| Formula | Symmetry | Method | Electronic part of the polarisability (α_el) [Å³ per formula unit] |
|---|---|---|---|
| BaLaNdAg2Te3S2 | Fdd2 | ML-HSE06 | 44.7 |
| NaCaP3O9 | No. 188 | ML-HSE06 | 13.5 |
| Mn3Sn7O13F | R3c | ML-r²SCAN+U and HSE06 | 49.8 |
| K3AgO2 | Ibam | ML-r2SCAN | 13.0 |
| Rb6Ta3Ni3Se4O8 | No. 11 | ML-HSE06 | 53.8 |
| Mg3SeO6 | No. 146 | ML-HSE06 | 9.7 |
| Cd2CrF6 | No. 136 | ML-HSE06 | 10.2 |
| Mg2FeO3Br | P4/nmm | ML-r²SCAN+U+rVV10 and HSE06 | 10.9 |
| Ca3BiO4(OH)2 | No. 11 | ML-HSE06 | 17.9 |
| AgZr2(PO4)3 | No. 1 | ML-HSE06 | 24.4 |
| AgPdInS4 | No. 74 | ML-r2SCAN | 28.2 |
| Cu2BeGeS4 | No. 82 | ML-r²SCAN and r²SCAN+rVV10 | 22.2 |
| Sr3SnH2 | No. 63 | ML-HSE06 | 28.8 |
| Na4V2O7 | No. 164 | ML-HSE06 | 16.2 |
| Al2MoO6 | No. 136 | ML-r2SCAN | 12.1 |
| Sr4SnGeO4 | R-3m | ML-r2SCAN | 32.2 |
| NaCoAsO4 | No. 146 | ML-r²SCAN+U and HSE06 | 8.5 |
| Sr6Ga2Al4O15 | No. 5 | ML-r2SCAN | 38.6 |
| AlMgVO5 | No. 14 | ML-HSE06 | 9.3 |
| MoF4 | No. 136 | ML-HSE06 | 5.50 |
| VTc2O9 | No. 36 | ML-r²SCAN+U+rVV10 and HSE06 | 19.8 |
| NdOF | No. 129 | ML-HSE06 | 4.55 |
| CaHf(AlO3)2 | No. 167 | ML-r2SCAN | 12.3 |
| Ba3SrBe2W2O12 | No. 14 | ML-HSE06 | 31.7 |
| Na2TiF6 | No. 189 | ML-HSE06 | 7.0 |
| MgMoF5 | C2/c | ML-r²SCAN+U and HSE06 | 6.48 |
| Mg2Ca2As2O | No. 15 | ML-HSE06 | 22.1 |
| BaFeMoO6 | No. 19 | ML-HSE06 | 17.2 |
| Ba2AcSbO6 | P63 | ML-r2SCAN | 20.0 |
| NiF4 | No. 136 | ML-r²SCAN+U+rVV10 and HSE06 | 5.27 |
| Ca3Cr2O7 | No. 139 | ML-r²SCAN+U and HSE06 | 18.6 |
| Sr3Y3SbSi2O14 | P321 | ML-r2SCAN | 34.1 |